compound	space group	theory	remark	result
Im-3m Cr(100) on Pmmn CuTe(001)	-	ML-r²SCAN+rVV10	this method failed a lab check	work per unit area to separate the interface into two free surfaces 1.39 J m⁻²
cubic AlAs<sub>8</sub>Ga<sub>7</sub>	F-43m	ML-r2SCAN	-	formation energy from the elements -0.47 eV per atom
two-layer Be<sub>2</sub>In<sub>2</sub>Se<sub>5</sub>	-	ML-r²SCAN+rVV10	this method failed a lab check	energy per unit area required to separate the layers 0.316 J m⁻²
monoclinic Au<sub>3</sub>La<sub>4</sub>Ru	Pm	ML-r2SCAN	-	shear modulus 17.6 GPa
orthorhombic strontium dihydride	Pnma	ML-r2SCAN	-	r2SCAN-BTE orientationally averaged lattice thermal conductivity at room temperature in the isotopically pure limit 9.2 W/m-K
Bi (0001) contact to single-layer ZrS<sub>2</sub>	-	ML-r²SCAN+rVV10	-	unrelaxed work of adhesion 0.35 J m⁻²
amorphous La<sub>21.8</sub>Lu<sub>21.8</sub>O<sub>38.3</sub>N<sub>18</sub>	-	ML-r²SCAN+rVV10	a learned potential made the glass	density (d) 7.62 g/cm^3
TiNdGa	P63/mmc	ML-r2SCAN	without LO-TO splitting	maximum zone-center phonon frequency (no LO-TO splitting) 215 cm-1